Output of a DFT surrogate for real and hypothetical materials:

Calculations on monoclinic K2NiTe2 (C2) (at a temperature of 300 K) with ML-r2SCAN+rVV10 yield an ω at 90% κph accumulation of 78 cm⁻¹. Calculations on orthorhombic MgSrGeO4 (Imma) (at a temperature of 300 K) with ML-r2SCAN yield an ω at 90% κph accumulation of 250 cm⁻¹.